A fitted model's guesses for materials that may not exist:

In₆Ga₂Al (space group C2/m, monoclinic)
functional: ML-r2SCAN
absorptive part of the interband relative permittivity at 2 eV: 18

Pt₄Nb₃Mo₄ (space group C2/m, monoclinic)
functional: ML-r2SCAN
absorptive part of the interband relative permittivity at 2 eV: 34

MgZrCo₂ (space group P4/mmm, tetragonal)
functional: ML-r2SCAN
absorptive part of the interband relative permittivity at 2 eV: 24

Ho₁₅Se₂₂ (space group C2/m, monoclinic)
functional: ML-r2SCAN
absorptive part of the interband relative permittivity at 2 eV: 0.64

ScLaPtSn (space group F-43m, cubic)
functional: ML-r2SCAN
absorptive part of the interband relative permittivity at 2 eV: 16

Hf₃N (space group Cmme, orthorhombic)
functional: ML-r2SCAN
absorptive part of the interband relative permittivity at 2 eV: 19

Ba₂RhAuZn₆ (space group Fm-3m, cubic)
functional: ML-r2SCAN
absorptive part of the interband relative permittivity at 2 eV: 14

Cu₅Nb₄Al₄ (space group I4/m, tetragonal)
functional: ML-r2SCAN
absorptive part of the interband relative permittivity at 2 eV: 22

ScAuGa₅ (space group P4/mmm, tetragonal)
functional: ML-r2SCAN
absorptive part of the interband relative permittivity at 2 eV: 28

Sr₂CuP₃PdPt₃ (space group P-4m2, tetragonal)
functional: ML-r2SCAN
absorptive part of the interband relative permittivity at 2 eV: 12

Sr₂Pd₃Ge (space group Pmm2, orthorhombic)
functional: ML-r2SCAN
absorptive part of the interband relative permittivity at 2 eV: 12

BaCrMoTe₄ (space group P1, triclinic)
functional: ML-r2SCAN
absorptive part of the interband relative permittivity at 2 eV: 7

HfTaGa₃Si₉Ge₂Ir₂ (space group I4mm, tetragonal)
functional: ML-r2SCAN
absorptive part of the interband relative permittivity at 2 eV: 27

YMgBa (space group P63mc)
functional: ML-r2SCAN
absorptive part of the interband relative permittivity at 2 eV: 12

Eu₄InGeN (space group Cmcm, orthorhombic)
functional: ML-r2SCAN
absorptive part of the interband relative permittivity at 2 eV: 11

Zr₂MoRu₅B₂ (space group P4/mbm, tetragonal)
functional: ML-r2SCAN
absorptive part of the interband relative permittivity at 2 eV: 37

LaCo2SiB (space group I4mm)
functional: ML-r2SCAN
absorptive part of the interband relative permittivity at 2 eV: 15

CrRh₂Pd (space group P4/mmm, tetragonal)
functional: ML-r2SCAN
absorptive part of the interband relative permittivity at 2 eV: 27

Sr3YSn12 (space group P4/mmm)
functional: ML-r2SCAN
absorptive part of the interband relative permittivity at 2 eV: 19

Zr₂VGa₂ (space group P4/mbm, tetragonal)
functional: ML-r2SCAN
absorptive part of the interband relative permittivity at 2 eV: 18

Y₃Pt₂PdZr₃ (space group P-62m, hexagonal)
functional: ML-r2SCAN
absorptive part of the interband relative permittivity at 2 eV: 19

CaSm2Si2 (space group P-3m1)
functional: ML-r2SCAN
absorptive part of the interband relative permittivity at 2 eV: 16

Ti₁₀Bi₃Sb₂C₄ (space group P4/mmm, tetragonal)
functional: ML-r2SCAN
absorptive part of the interband relative permittivity at 2 eV: 17

Hf2Zr (space group I4/mmm)
functional: ML-r2SCAN
absorptive part of the interband relative permittivity at 2 eV: 18

TiNbRhAu (space group P4mm)
functional: ML-r2SCAN
absorptive part of the interband relative permittivity at 2 eV: 24

Rh₄Ir₃Zn (space group C2/m, monoclinic)
functional: ML-r2SCAN
absorptive part of the interband relative permittivity at 2 eV: 35

Sr₂IrPtN (space group P4/mmm, tetragonal)
functional: ML-r2SCAN+rVV10
absorptive part of the interband relative permittivity at 2 eV: 12

YPd₂In₂ (space group I4/mmm, tetragonal)
functional: ML-r2SCAN
absorptive part of the interband relative permittivity at 2 eV: 8

LaCoSi3 (space group Cmmm)
functional: ML-r2SCAN
absorptive part of the interband relative permittivity at 2 eV: 15

Zr3Ni2Ge3Pd (space group P1)
functional: ML-r2SCAN
absorptive part of the interband relative permittivity at 2 eV: 21

MgZrNi4Zn2 (space group P4/mmm)
functional: ML-r2SCAN
absorptive part of the interband relative permittivity at 2 eV: 17

Sb₂AuHf₂ (space group C2/m, monoclinic)
functional: ML-r2SCAN
absorptive part of the interband relative permittivity at 2 eV: 19